Surrogate-model predictions

Task: estimate the ML-HSE06 result for a complex of P at an O site and a Sn_Hf substitution in monoclinic HfO2.
Answer: binding energy (positive if they attract) (Fermi level at mid-gap) 0.83 eV

Q: What does surrogate HSE give for a defect pair of substitutional P on the C site and substitutional vanadium on the C site in 4H-SiC (P6_3mc) (remark: shallow levels aren't counted)?
A: The (+/0) defect level above the top of the valence band is 2.29 eV.